1. Ge2GaSbTe5 in Cmc21: ML-r2SCAN+rVV10 predicted hydrostatic deformation potential of the lowest direct gap (dE/d ln V) 1.63 eV
2. antifluorite sodium telluride: ML-r2SCAN+rVV10 predicted hydrostatic deformation potential of the lowest direct gap (dE/d ln V) -3.06 eV
3. CrTiVO6 in P4_2nm, No. 102: ML-r2SCAN+U predicted hydrostatic deformation potential of the lowest direct gap (dE/d ln V) 2.62 eV
4. AgMnBTe3 in Pc, No. 7: ML-r2SCAN+rVV10 predicted hydrostatic deformation potential of the lowest direct gap (dE/d ln V) 1.87 eV
5. Zn3GaN3 in Pmn2_1, No. 31: ML-DFT-r2SCAN predicted hydrostatic deformation potential of the lowest direct gap (dE/d ln V) -3.65 eV
6. silver aluminum telluride in Cc, No. 9: ML-r2SCAN+rVV10 predicted hydrostatic deformation potential of the lowest direct gap (dE/d ln V) -4.00 eV
7. Sm3Ag3Bi4 in I-43d, No. 220: ML-r2SCAN+rVV10 (remark: 4f levels left out) predicted hydrostatic deformation potential of the lowest direct gap (dE/d ln V) -0.87 eV
8. Sr2CrPO6 in Fm-3m: ML-r2SCAN+U predicted hydrostatic deformation potential of the lowest direct gap (dE/d ln V) -3.26 eV
9. K2MgTe2 in Ibam, No. 72: ML-DFT-r2SCAN predicted hydrostatic deformation potential of the lowest direct gap (dE/d ln V) -3.53 eV
10. YVSb3Pd3S12 in Pnma, No. 62: ML-r2SCAN+U predicted hydrostatic deformation potential of the lowest direct gap (dE/d ln V) 1.14 eV
11. NiBaFe4O8 in R3m, No. 160: ML-r2SCAN+U predicted hydrostatic deformation potential of the lowest direct gap (dE/d ln V) 1.88 eV
12. TlC3ON3 in P2_1/c, No. 14: ML-DFT-r2SCAN predicted hydrostatic deformation potential of the lowest direct gap (dE/d ln V) 1.85 eV